Rough figures, taken from calculations and perturbed at random

When a silicon atom occupying an aluminum site beside carbon substituting for arsenic in zinc-blende AlAs is calculated with approximate HSE06, the binding energy, neutral complex from neutral partners is 2.43 eV.

We ran approximate HSE06 on the As_Si-Sn_Si pair in α-quartz SiO2 (space group P3221) (remark: the host may rearrange around As_Si–Sn_Si(-1)) and found that its (+1/-1) level measured from the valence band maximum is 3.7 eV.

When the Si_Ga-H_i pair in wurtzite GaN is calculated with approximate HSE06, the E(+2/0) − E_VBM is 2.34 eV.

When one Ta atom in place of a host Hf atom next to C substituting for O in monoclinic HfO2 (space group P21/c) is calculated with approximate HSE06, the binding energy evaluated at mid-gap is 0.82 eV.

We ran approximate HSE06 on the V_Al-H_i pair in theta-Al2O3 (space group C2/m) (remark: v_Al–H_i(-4) may not be converged; v_Al(-3) may not be converged) and found that its association energy for v_Al(-3) + H_i(-1) → v_Al–H_i(-4) is -0.82 eV.

When La substituting for Hf paired with Ta on the Hf site in Hf0.5Zr0.5O2 in hafnia's polar orthorhombic form, with Hf and Zr in alternate (001) planes is calculated with approximate HSE06, the binding energy for La_Hf(-1) + Ta_Hf(0) → La_Hf–Ta_Hf(-1) is 0.2 eV.

When boron at a silicon site next to tin replacing a silicon atom in silicon is calculated with approximate HSE06, the binding energy (positive if they attract) (B_Si(-1) + Sn_Si(0) → B_Si–Sn_Si(-1)) is 0.04 eV.

We ran approximate r2SCAN on the +1 state of Au on interstitial sites in rutile GeO2 and found that its migration barrier (along [0 0 1]) is 0.57 eV.

When S atom at an interstitial site in the 0 charge state in MgO (space group Fm-3m) (rock-salt) is calculated with approximate r2SCAN, the energy barrier for diffusion (excluding formation) (in all three dimensions) is 0.62 eV.

We ran approximate HSE06 on the O vacancy and substitutional Zr on the In site on neighbouring sites in bixbyite In2O3 and found that its binding energy (positive if they attract) (Zr_In(+1) + v_O(+2) → Zr_In–v_O(+3)) is -1.04 eV.

We ran approximate HSE06 on the Si_Zr-V_Zr complex in monoclinic ZrO2 (space group P21/c) (remark: Si_Zr–v_Zr(-4) may not be converged; v_Zr can rearrange into a lower defect) and found that its binding energy for E_F pinned at mid-gap is 2.29 eV.

When Cu_Be–V_Be pair [-2] in wurtzite BeO (unpaired electrons: 1) is calculated with approximate HSE06, the kinetic barrier to long-range diffusion (within the (0 0 1) plane) is 1.93 eV.